| Crystal | Method | Remark | Young's modulus [GPa] |
|---|---|---|---|
| non-crystalline TaSiTiHfOx (Ta:Si:Ti:Hf = 61:22:13:4) | ML-r2SCAN+rVV10 | a learned potential made the glass | 87 |
| amorphous Sb75In25 oxide | ML-r2SCAN+rVV10 | a learned potential made the glass | 92 |
| non-crystalline B0.22C0.604N0.176:H (9 at.% H, density 2.664 g/cm³) | ML-r2SCAN+rVV10 | a learned potential made the glass | 388 |
| amorphous La82B13Si5 | ML-r²SCAN | a learned potential made the glass; the modulus is about 15% above a fully relaxed glass's | 29.8 |